Machine-learning estimates, not calculations

Within ML-estimated hybrid DFT (HSE06), N on O's site next to Sc on Hf's site in monoclinic HfO2 (P21/c) is found to have a binding energy (> 0 is attractive) for neutral defects of 1.64 eV.
Within ML-hybrid DFT (HSE06), the Sb_Zn–Ti_Zn center in wurtzite ZnO (P6_3mc, #186) is found to have a binding energy (> 0 is attractive) for neutral defects of 0.02 eV.
Within surrogate hybrid DFT (HSE06), the Li_Al–Te_N center in 2H-AlN is found to have a binding energy (> 0 is attractive) for neutral defects of 6.93 eV.
Within estimated hybrid DFT (HSE06), the Cu_Ga–F_i center in zincblende GaAs is found to have a binding energy (> 0 is attractive) for Cu_Ga^{-} + F_i^{-} ⇌ (Cu_Ga–F_i)^{2-} of -0.06 eV.
The Se_O–K_i center in Hf1 O4 Zr1 (Pc, #7) (ordered alloy phase) was studied in estimated hybrid DFT (HSE06), where its binding energy (> 0 is attractive) for neutral defects equals 0.29 eV.
Interstitial Pd (Pd_i) diffusion in zincblende AlAs (q=0) was studied in ML-predicted DFT (r2SCAN), where its migration barrier equals 0.43 eV.
Within ML-hybrid DFT (HSE06), As on O's site next to B on Mg's site in MgO (Fm-3m) (remark: shallow levels aren't counted) is found to have an E(0/+) - E_VBM of 2.35 eV.
Te on O's site next to a vacancy of O in alpha-quartz GeO2 (P3121) was studied in ML-predicted hybrid DFT (HSE06), where its binding energy (> 0 is attractive) for Te_O^{0} + V_O^{2+} ⇌ (Te_O–V_O)^{2+} equals 1.42 eV.